{"compound": "mercury in aluminum at 800 K", "method": "ML-r²SCAN", "free energy change per solute atom on segregation from the bulk to grain boundaries [eV]": -0.42}
{"compound": "As in W at 500 K", "method": "ML-r²SCAN", "free energy change per solute atom on segregation from the bulk to grain boundaries [eV]": -1.89}
{"compound": "titanium in copper at 400 K", "method": "ML-r²SCAN", "free energy change per solute atom on segregation from the bulk to grain boundaries [eV]": -0.48}
{"compound": "manganese in copper at 850 K", "method": "ML-r²SCAN", "free energy change per solute atom on segregation from the bulk to grain boundaries [eV]": -0.23}
{"compound": "tin in ruthenium at 550 K", "method": "ML-r²SCAN", "free energy change per solute atom on segregation from the bulk to grain boundaries [eV]": -0.70}
{"compound": "hydrogen in copper at 800 K", "method": "ML-r²SCAN", "free energy change per solute atom on segregation from the bulk to grain boundaries [eV]": -0.20}
{"compound": "Sc solute in hcp Co at 650 K", "method": "ML-r²SCAN", "free energy change per solute atom on segregation from the bulk to grain boundaries [eV]": -0.70}
{"compound": "potassium in tungsten at 650 K", "method": "ML-r²SCAN", "free energy change per solute atom on segregation from the bulk to grain boundaries [eV]": -2.71}
{"compound": "Ga in Cu at 500 K", "method": "ML-r²SCAN", "free energy change per solute atom on segregation from the bulk to grain boundaries [eV]": -0.23}
{"compound": "Mg in Cu at 600 K", "method": "ML-r²SCAN", "free energy change per solute atom on segregation from the bulk to grain boundaries [eV]": -0.46}
{"compound": "sodium in rhodium at 400 K", "method": "ML-r²SCAN", "free energy change per solute atom on segregation from the bulk to grain boundaries [eV]": -0.81}
{"compound": "iodine in tantalum at 450 K", "method": "ML-r²SCAN", "free energy change per solute atom on segregation from the bulk to grain boundaries [eV]": -1.27}
{"compound": "Nb solute in hcp Co at 600 K", "method": "ML-r²SCAN", "free energy change per solute atom on segregation from the bulk to grain boundaries [eV]": -0.49}
{"compound": "tellurium in copper at 550 K", "method": "ML-r²SCAN", "free energy change per solute atom on segregation from the bulk to grain boundaries [eV]": -0.95}
{"compound": "W in Al at 550 K", "method": "ML-r²SCAN", "free energy change per solute atom on segregation from the bulk to grain boundaries [eV]": -0.36}
{"compound": "Br solute in hcp Co at 750 K", "method": "ML-r²SCAN", "free energy change per solute atom on segregation from the bulk to grain boundaries [eV]": -1.09}
{"compound": "indium in titanium at 750 K", "method": "ML-r²SCAN", "free energy change per solute atom on segregation from the bulk to grain boundaries [eV]": -0.23}
{"compound": "K in Ag at 500 K", "method": "ML-r²SCAN", "free energy change per solute atom on segregation from the bulk to grain boundaries [eV]": -0.86}
{"compound": "Pd in Rh at 800 K", "method": "ML-r²SCAN", "free energy change per solute atom on segregation from the bulk to grain boundaries [eV]": -0.24}
{"compound": "rhodium in nickel at 850 K", "method": "ML-r²SCAN", "free energy change per solute atom on segregation from the bulk to grain boundaries [eV]": -0.24}
{"compound": "oxygen in silver at 700 K", "method": "ML-r²SCAN", "free energy change per solute atom on segregation from the bulk to grain boundaries [eV]": -0.34}
{"compound": "nitrogen in copper at 900 K", "method": "ML-r²SCAN", "free energy change per solute atom on segregation from the bulk to grain boundaries [eV]": -0.56}
{"compound": "barium in tantalum at 600 K", "method": "ML-r²SCAN", "free energy change per solute atom on segregation from the bulk to grain boundaries [eV]": -1.69}
{"compound": "C in Ni at 900 K", "method": "ML-r²SCAN", "free energy change per solute atom on segregation from the bulk to grain boundaries [eV]": -0.79}
{"compound": "phosphorus in copper at 550 K", "method": "ML-r²SCAN", "free energy change per solute atom on segregation from the bulk to grain boundaries [eV]": -0.87}
{"compound": "molybdenum in palladium at 600 K", "method": "ML-r²SCAN", "free energy change per solute atom on segregation from the bulk to grain boundaries [eV]": -0.17}
{"compound": "barium in titanium at 700 K", "method": "ML-r²SCAN", "free energy change per solute atom on segregation from the bulk to grain boundaries [eV]": -0.60}
{"compound": "Sn in Al at 900 K", "method": "ML-r²SCAN", "free energy change per solute atom on segregation from the bulk to grain boundaries [eV]": -0.64}
{"compound": "Te in Ta at 650 K", "method": "ML-r²SCAN", "free energy change per solute atom on segregation from the bulk to grain boundaries [eV]": -0.94}
{"compound": "Ni in Ti at 450 K", "method": "ML-r²SCAN", "free energy change per solute atom on segregation from the bulk to grain boundaries [eV]": -0.63}
{"compound": "boron in molybdenum at 550 K", "method": "ML-r²SCAN", "free energy change per solute atom on segregation from the bulk to grain boundaries [eV]": -2.96}
{"compound": "gallium in aluminum at 850 K", "method": "ML-r²SCAN", "free energy change per solute atom on segregation from the bulk to grain boundaries [eV]": -0.24}